A fitted model's guesses for known or invented materials (not simulated directly).

ML-hybrid DFT (HSE06) gives the (10-10) S surface in P3_121, trigonal (from the bulk band edges) an E_vac − E_VBM of 6.1 eV.

ML-r2SCAN+U gives the (11-2) surface of Sr2UZrO6 in P21/c (from the bulk band edges) an E_vac − E_VBM of 3.5 eV.

ML-r2SCAN+rVV10 predicts that the (001) Sr7B4S13 surface in C2/c, monoclinic (from the bulk band edges) has an E_vac − E_VBM of 5.4 eV.

ML-hybrid DFT (HSE06) predicts that the (10-12) Ba3Mg2BeAg6P6 surface in P-3m1, trigonal (from the bulk band edges) has an E_vac − E_VBM of 3.7 eV.

ML-DFT (r2SCAN) gives the (110) surface of Lu2Cu2O5 in Pna21 (from the bulk band edges) an E_vac − E_VBM of 4.7 eV.

ML-hybrid DFT (HSE06) gives the (13-3) Rb2CrO3 surface in C2/c, monoclinic (from the bulk band edges) an E_vac − E_VBM of 3.9 eV.

ML-r2SCAN+rVV10 predicts that the (0001) YSiS3 surface in R-3, rhombohedral (from the bulk band edges) has an E_vac − E_VBM of 6.6 eV.

ML-DFT (r2SCAN) gives the (010) ordered CdAlAs1.5P0.5 surface in C2, monoclinic (from the bulk band edges) an E_vac − E_VBM of 5.3 eV.

ML-DFT (r2SCAN) gives the (112) NaAuC2 surface in P4/mmm, tetragonal (from the bulk band edges) an E_vac − E_VBM of 5.0 eV.

ML-r2SCAN+U gives the (110) LiCd2CrF8 surface in Cmmm, orthorhombic (from the bulk band edges) an E_vac − E_VBM of 7.4 eV.

ML-DFT (r2SCAN) predicts that the (012) InGaO3 surface in Pcca, orthorhombic (from the bulk band edges) has an E_vac − E_VBM of 7.5 eV.

ML-r2SCAN+rVV10 predicts that the (001) TlPb4O4F surface in P4/n, tetragonal (from the bulk band edges) has an E_vac − E_VBM of 5.0 eV.

ML-hybrid DFT (HSE06) gives the (11-1) Tl2GeS3 surface in C2/c, monoclinic (from the bulk band edges) an E_vac − E_VBM of 5.4 eV.

ML-DFT (r2SCAN) predicts that the (101) KSi2P3 surface in C2/c, monoclinic (from the bulk band edges) has an E_vac − E_VBM of 4.5 eV.

ML-DFT (r2SCAN) predicts that the (010) surface of H2SiCO in Cmc21 (from the bulk band edges) has an E_vac − E_VBM of 5.4 eV.

ML-r2SCAN+rVV10 gives the (010) Ba2ErCl7 surface in P2_1/c, monoclinic (from the bulk band edges) (remark: 4f levels left out) an E_vac − E_VBM of 7.4 eV.